Estimates from a network trained on simulations for possibly hypothetical materials

[ML-r²SCAN] Ta₂ZnNi₅Se₁₂ (R3̄m): bulk modulus B = 46.0 GPa
[ML-r2SCAN+rVV10] amorphous Ta85Ti15 oxide (remark: a learned potential made the glass): formation energy per atom (E_form) = -3.06 eV per atom